Estimates, from a fitted model

ML-estimated bulk modulus [GPa]
Ba1 Ca2 Se3: 47
Ga1 Hf3 N5: 220
La2 O1 S2: 80
Fe1 V1 Zr1: 140
AlCO3F: 65
Al1 Pd2 Te1: 100
Ba1 Fe12 Ni3: 110
Fe$_{0.1}$Mn$_{0.9}$O: 140
O21 Sn8 Ta4 Tl2: 35
Al4 Ga4 La5 Nb36: 140
B4 Pb1: 130
H2 Mg1 O5 Se1: 48
Na1 Os2 Sb2: 90
germanium(II) chloride: 19
AsNbO4: 57
Sr2Ge3Se5: 39
Ca4 Ga1 Hg1 Sb4: 44
As1 Fe1 Te1: 100
Sr2Mn0.4Cd0.6O2Cu1.5S2: 77
Te$_{3}$As$_{0.6}$P$_{1.4}$: 25
Cd2 Si1: 63
Au5 Pt3 Rh10 Ru3 Si16: 190
Cu1 Sb1 (space group Pm$\bar{3}$m): 72
Li2P: 38
TbGaO3: 190
H6 K1 N3 Sr1 (space group P2$_{1}$/c): 23
Eu2 O7 Pt2: 200
Zr$_{0.06}$Ti$_{0.94}$Bi$_{2}$: 77
Al2 Be3 Ge6 S18: 41
H2 O5 Se1 Zn1: 50
Ce1 F1 N1 O3: 60
Na$_{0.54}$Ca$_{0.46}$Ni$_{0.63}$Ti$_{0.37}$Ge$_{2}$O$_{6}$: 120